Estimates, from a fitted model

# ML-estimated formation enthalpy [eV atom⁻¹]; ML-estimated characteristic Debye temperature [K]
Zr2C | -0.8 397
Mo2.32Pt1.68 | -0.26 376
Ti4Rh | -0.36 372
Na3Ta2BiBr16 | -1.2 115
Mg5Tb6Ge7 | -0.77 337
Hg4SO7 | -0.9 180
BiSeCl | -0.67 149
CsFeO2 (P63/mmc) | -1.8 284
TaSi | -0.51 406
Ta5Au3 | -0.12 244
C6H6Br0.2I0.8SO3N | -0.29 222
Cs9Ba2La3I22 | -1.8 106
YbIn9Co3 | -0.20 246
SbGdO3 | -2.7 302
PrRhS3 | -1.5 336
MgCuSO | -1.4 361